According to ML-r²SCAN+rVV10 with HSE06 band edges, monolayer Bi2Te3 on Td-MoTe2 (remark: this method failed a lab check) has an electron barrier of -0.20 eV.
At the ML-DFT-HSE06 level, H on Cl's site in Na6CdCl8 (Fm-3m) (remark: further charges may be stable) shows a transition level above valence band (0/-1) of 3.82 eV.
At the ML-DFT-r2SCAN level, the (001) surface plane of ZrRh₂Si (Pnma) shows a work function of 4.18 eV.
At the ML-DFT-r2SCAN level, InMg₅Sb₄ (P2/m) shows a formation energy of -0.37 eV per atom.
According to an ML model of a learned potential, melt-quenched amorphous SbTe (atomic ratio Sb:Te = 26:74) has a density of 6.09 g/cm³.
At the ML-r²SCAN with hybrid band edges level, amorphous In2Si2O7 on monolayer WS2 (remark: a learned potential made the glass; this method failed a lab check) shows an electron barrier of -0.13 eV.
At the ML-DFT-r2SCAN level, a neutral S vacancy in BiTi₃S (P2₁/m) (sulfur chemical potential at its upper limit) shows a formation energy of 4.29 eV.
At the ML-r²SCAN with hybrid band edges level, amorphous Nd0.6Sc0.4O1.09N0.27 on SiGe (remark: a learned potential made the glass; this method failed a lab check; 4f levels left out) shows an electron barrier of 1.59 eV.
According to ML-DFT-r2SCAN, Bi₃Ag₂LiS₆ (C2/m) has a hole mass of 0.41 m_e.
At the ML-r²SCAN+rVV10 level, melt-quenched amorphous Si₂₃.₉Al₅.₉Li₄.₈Zr₂.₂O₆₃.₃ (remark: a learned potential made the glass) shows a density of 2.51 g/cm³.
According to ML-r²SCAN+rVV10, La3CuGeSe7 (P21/c) (at 300 K) has an isotopically pure lattice thermal conductivity of 1.50 W/(m K).
According to ML-DFT-r2SCAN, the (100) surface plane of Cu₅U (F-43m) has a work function of 4.11 eV.
According to ML-HSE06 with spin-orbit coupling where it matters, averaged at 300 K, over all directions, BiSbTe₃ (Pnma) has a mean hole mass in HSE06 of 0.50 mₑ.
According to ML-DFT-r2SCAN, Cu alloyed with O (T = 500 K) has a free energy of segregation to grain boundaries of -0.87 eV.
At the ML-r²SCAN+U level, Mn3Ni2Mo5O20 (P4/m) shows a bulk modulus of 57 GPa.
At the ML model of a learned potential level, melt-quenched amorphous La₂₈.₈Si₈.₁Sc₁.₅O₆₁.₆ shows a density of 5.49 g/cm³.
At the ML-r²SCAN+rVV10 with HSE06 band edges level, Cc Ga2Se3(010) on Pbam PbZrO3(001) shows a valence offset (film less substrate) of 1.33 eV.
According to ML-DFT-r2SCAN, the (102) surface of ZrTi3GeMo4C5 (P-42m) has a surface energy of 2.17 J/m².
According to ML-DFT-r2SCAN, Cu₂NaPO₄ (Pmn2₁) has an electronic permittivity of 3.52.
According to ML-DFT-r2SCAN, the (201) surface plane of CuCo₂O₆P (C2) has a surface energy of 0.85 J/m².
According to ML-r²SCAN+rVV10 with HSE06 band edges, Fd-3m TiW(111) [bcc (111)] on P42/m La2Pd2O5(110) (remark: this method failed a lab check) has an electron barrier of 0.80 eV.
At the ML-DFT-r2SCAN level, a neutral As vacancy in Ni3As2 (Immm) (As-rich) shows a formation energy of 1.67 eV.
At the ML-r²SCAN with HSE06 band edges level, the Ta self-interstitial in Ta₂CaO₆ (Pbcn) (remark: further charges may be stable) shows a transition level above valence band (+1/0) of 4.56 eV.
According to ML-r²SCAN+rVV10, the (001) surface plane of Bi₂DyFrSe₅ (Pnma) (remark: 4f levels left out) has an ionization energy of 5.39 eV.